Machine-learning estimates, not calculations

We ran surrogate hybrid DFT (HSE06) on substitutional tantalum on the hafnium site adjacent to substitutional calcium on the hafnium site (TaHf–CaHf) in ferroelectric orthorhombic HfO₂ and found that its binding energy for (Ca_Hf-Ta_Hf)⁺ from Ca_Hf⁰ + Ta_Hf⁺ (positive means attraction) is 0.29 eV.
When fluorine in an interstitial position adjacent to substitutional boron on the carbon site (Fᵢ–B_C) in 4H-SiC (P6₃mc, #186) is calculated with surrogate hybrid DFT (HSE06), the binding energy for (B_C-Fᵢ)⁰ from B_C⁻ + Fᵢ⁺ (positive means attraction) is 1.9 eV.
When vacancy-mediated manganese diffusion on the zinc sublattice in wurtzite ZnO (doubly negative) is calculated with surrogate DFT (r2SCAN), the migration barrier is 1.19 eV.
We ran surrogate hybrid DFT (HSE06) on Al on Y's site next to interstitial Cl in cubic Y2O3 (Ia-3) and found that its binding energy for (Al_Y-Clᵢ)⁰ from Al_Y⁰ + Clᵢ⁰ (positive means attraction) is 0.82 eV.
We ran ML-hybrid DFT (HSE06) on vacancy-mediated arsenic diffusion on the oxygen sublattice in θ-Al₂O₃ (triply positive) and found that its migration barrier is 2.67 eV.
When sodium in an interstitial position adjacent to substitutional phosphorus on the zirconium site (Naᵢ–P_Zr) in m-ZrO₂ is calculated with estimated hybrid DFT (HSE06), the binding energy for Fermi level at the host's own trapped hole's level (positive means attraction) is 0.22 eV.
We ran ML-estimated hybrid DFT (HSE06) on an oxygen vacancy adjacent to substitutional lithium on the hafnium site (VO–LiHf) in HfZrO₄ (Pc, #7) (ordered alloy phase) (remark: shallow levels aren't counted) and found that its (3-/2-) defect level above the top of the valence band is 4.9 eV.
When substitutional tin on the molybdenum site adjacent to substitutional aluminum on the molybdenum site (SnMo–AlMo) in 2H-MoS₂ is calculated with ML-hybrid DFT (HSE06), the binding energy for (Al_Mo-Sn_Mo)³⁻ from Al_Mo²⁻ + Sn_Mo⁻ (positive means attraction) is -0.31 eV.
We ran ML-DFT (r2SCAN) on Zrᵢ migration in cuprite Cu₂O (net charge +4) and found that its migration barrier is 1 eV.
We ran surrogate hybrid DFT (HSE06) on sodium in an interstitial position adjacent to magnesium at a substitutional site (Naᵢ–Mg_Si) in diamond cubic Si (Fd3̄m, #227) and found that its binding energy for (Mg_Si-Naᵢ)⁻ from Mg_Si²⁻ + Naᵢ⁺ (positive means attraction) is 1.12 eV.
When a nitrogen vacancy adjacent to substitutional magnesium on the gallium site (VN–MgGa) in wurtzite GaN (P6₃mc, #186) is calculated with ML-estimated hybrid DFT (HSE06), the binding energy for (Mg_Ga-V_N)⁰ from Mg_Ga⁻ + V_N⁺ (positive means attraction) is 0.95 eV.
We ran ML-estimated hybrid DFT (HSE06) on hydrogen in an interstitial position adjacent to substitutional copper on the silicon site (Hᵢ–Cu_Si) in low quartz (SiO₂) (remark: shallow levels aren't counted) and found that its (2-/-) defect level above the top of the valence band is 4.29 eV.